pyrite-type PtAs2, C_{As} center by ML-r²SCAN with HSE06 band edges (remark: further charges may be stable) => transition level ε(0/-1) measured from the VBM 0.02 eV
Pr2(HTaSe3)3·H2Se (space group No. 14), Ca_{Pr} center by ML-r²SCAN with HSE06 band edges (remark: further charges may be stable; 4f levels left out) => transition level ε(0/-1) measured from the VBM 0.24 eV
Ba3(AsO4)2 (space group R-3m), Si on As's site by ML-HSE06 hybrid DFT (remark: further charges may be stable) => transition level ε(0/-1) measured from the VBM 1.32 eV
AgHg2GaS4 (space group I-42m), Br on S's site by ML-r²SCAN with HSE06 band edges (remark: further charges may be stable) => transition level ε(0/-1) measured from the VBM 1.44 eV
Sr2BeN2 (space group No. 21), Ni_{Sr} center by ML-r²SCAN with HSE06 band edges (remark: further charges may be stable) => transition level ε(0/-1) measured from the VBM 1.42 eV
LiCa4LaMg2S8 (space group No. 12), Pm_{Li} center by ML-HSE06 hybrid DFT (remark: further charges may be stable; 4f levels left out) => transition level ε(0/-1) measured from the VBM 3.47 eV
YPdBi (space group F-43m), interstitial H by ML-HSE06 hybrid DFT (remark: further charges may be stable) => transition level ε(0/-1) measured from the VBM 0.00 eV
GaN (space group P63mc), interstitial N by ML-r²SCAN with HSE06 band edges (remark: further charges may be stable) => transition level ε(0/-1) measured from the VBM 2.53 eV
BaAg2Se2 (space group No. 62), Ag_{i} center by ML-DD-RSH-CAM (remark: further charges may be stable) => transition level ε(0/-1) measured from the VBM 1.89 eV
GeSeS (space group P3m1), Tb on Ge's site by ML-HSE06 hybrid DFT (remark: further charges may be stable; 4f levels left out) => transition level ε(0/-1) measured from the VBM 0.24 eV
MgSeO4 (space group No. 63), N_{O} center by ML-HSE06 hybrid DFT (remark: further charges may be stable) => transition level ε(0/-1) measured from the VBM 2.90 eV
LiMgSiS (space group No. 166), v_{S} center by ML-DD-RSH-CAM (remark: further charges may be stable) => transition level ε(0/-1) measured from the VBM 1.81 eV
HfO2 (space group No. 14), S_{O} center by ML-HSE06 hybrid DFT (remark: further charges may be stable) => transition level ε(0/-1) measured from the VBM 5.62 eV
Ga2S3 (space group No. 9), Mg_{Ga} center by ML-HSE06 hybrid DFT (remark: further charges may be stable) => transition level ε(0/-1) measured from the VBM 0.63 eV
Bi2O3 (space group No. 12), S_{O} center by ML-DD-RSH-CAM (remark: further charges may be stable) => transition level ε(0/-1) measured from the VBM 3.03 eV
CdAlAsSe (space group R3m), Cd on Al's site by ML-r²SCAN+rVV10 with HSE06 band edges (remark: further charges may be stable) => transition level ε(0/-1) measured from the VBM 0.19 eV
clinosafflorite (CoAs2), N_{As} center by ML-r²SCAN with HSE06 band edges (remark: further charges may be stable) => transition level ε(0/-1) measured from the VBM 0.37 eV
TbBi2O4Br (space group P4/mmm), Fe on Tb's site by ML-r²SCAN with HSE06 band edges (remark: further charges may be stable; 4f levels left out) => transition level ε(0/-1) measured from the VBM 2.13 eV
ScCl3 (space group P63/m), interstitial Sc by ML-HSE06 hybrid DFT (remark: further charges may be stable) => transition level ε(0/-1) measured from the VBM 5.12 eV
NaGa2AsSe2 (space group No. 119), As_{Se} center by ML-DD-RSH-CAM (remark: further charges may be stable) => transition level ε(0/-1) measured from the VBM 1.16 eV
beta-BeO, Ga_{Be} center by ML-HSE06 hybrid DFT (remark: further charges may be stable) => transition level ε(0/-1) measured from the VBM 6.96 eV
LaMg2TaN4 (space group Pmn21), Li on Mg's site by ML-HSE06 hybrid DFT (remark: further charges may be stable) => transition level ε(0/-1) measured from the VBM 0.41 eV
Tl3GeF7 (space group No. 127), F_{Tl} center by ML-r²SCAN with HSE06 band edges (remark: further charges may be stable) => transition level ε(0/-1) measured from the VBM 1.70 eV
AgInCdSiS4 (space group No. 82), v_{In} center by ML-HSE06 hybrid DFT (remark: further charges may be stable) => transition level ε(0/-1) measured from the VBM 0.20 eV